- ZnxCd1−xS (x = 0.5)–Ge1−xSnx (x = 0.0625) heterointerface on a (110) GaAs0.25P0.75 substrate: ML-HSE06 + spin-orbit coupling (remark: this method failed a lab check) valence band discontinuity ΔEv (positive if higher in Zn0.5Cd0.5S) -2.28 eV
- Sr11Zr8U6N30 [C2/m], V_U defect: ML-r2SCAN with HSE06 band edges (remark: further charges may be stable) trap level Et − Ev (0/-) 1.31 eV